Within ML-r2SCAN+rVV10, amorphous In58Zn38La4 oxide (remark: a learned potential made the glass) is found to have a density of 6.5 g/cm³.
Within ML-r²SCAN, MnMoY6 in P4/mmm, no. 123 is found to have an estimated band gap of 0.0 eV.
Within ML-r2SCAN+rVV10 with HSE06 band edges, P63/mmc Cr2AlC(0001) on P21 HfZrO4(001) [ferroelectric hafnia (100)] (remark: this method failed a lab check) is found to have an electron barrier of 1.5 eV.
CrCuH6Na in C2, no. 5 was studied in ML-r2SCAN+U, where its electron effective mass equals 1.0 electron masses.
The (103) surface of Ca2IrRh3Si4 in P-4m2, no. 115 was studied in ML-r²SCAN, where its surface energy equals 1.5 J/m².
Within ML-r2SCAN+rVV10 with HSE06 band edges, interstitial Ca in Mg3CdSe4 in P-4m2 (in the growth that favours it most) (remark: further charges may be stable) is found to have a formation energy with Fermi level in mid gap of 1.5 eV.
Within ML-r²SCAN, TaAl3 on AlGaSb2(110) is found to have an interface energy of 1.3 J/m².
Within ML-r2SCAN with HSE06 band edges, YIr/AlSb(001) (remark: this method failed a lab check) is found to have an electron barrier of 0.7 eV.